Estimated by a model fitted to DFT

formula; theory; remark; separation work [J m-2]
Ti(0001) (P6₃/mmc)/W₂C(101) (Pbcn); ML-estimated r²SCAN+rVV10; -; 5.5
P63/mmc ZrNi3(0001) on P42/mnm RuO2(101); ML-estimated r²SCAN+rVV10; -; 3.6
LaSn₃(100) (Pm-3m)/Lu(10-11) (P6₃/mmc); ML-estimated r²SCAN+rVV10; -; 2.7
AuSn(0001) (P6₃/mmc)/Sb₂Te₃(0001) (R-3m); ML-estimated r²SCAN+rVV10; this method failed a lab check: work of separation; 1
AlNbO₄(20-1) (C2/m)/Mg₂SiO₄(100) (Pnma); ML-estimated r²SCAN+rVV10; -; 0.9
ThN(100) (Fm-3m)/BaSnO₃(100) (Pm-3m); ML-estimated r²SCAN+rVV10; this method failed a lab check: work of separation; 3
BN(0001) (P6₃/mmc)/Ba₂PbO₄(001) (I4/mmm); ML-estimated r²SCAN+rVV10; -; 0.4
Ta₄AlC₃(0001) (P6₃/mmc)/V₂MoO₈(010) (Cmm2); ML-estimated r²SCAN+rVV10; this method failed a lab check: work of separation; 3.9
Ti₅Si₃(10-10) (P6₃/mcm)/PdCoO₂(0001) (R-3m); ML-estimated r²SCAN+rVV10; -; 5.8
C(100) (Fd-3m)/PtS(101) (P4₂/mmc); ML-estimated r²SCAN+rVV10; -; 2.7
TaAs₂(20-1) (C2/m)/AgInS₂(110) (I-42d); ML-estimated r²SCAN+rVV10; this method failed a lab check: work of separation; 1
P6/mmm ThNi2(10-10) on P63/mmc LaSeF(10-12); ML-estimated r²SCAN+rVV10; this method failed a lab check: work of separation; 1.9
Mg(10-11) (P6₃/mmc)/HfTe₂(0001) (P-3m1); ML-estimated r²SCAN+rVV10; -; 0.6
P63/mmc La(0001) on I41/amd Sn(110); ML-estimated r²SCAN+rVV10; -; 2.3
FeB(210) (Pnma)/BaSnO₃(100) (Pm-3m); ML-estimated r²SCAN+rVV10; this method failed a lab check: work of separation; 1.6
CuBr(100) (F-43m)/ThOTe(001) (P4/nmm); ML-estimated r²SCAN+rVV10; -; 0.5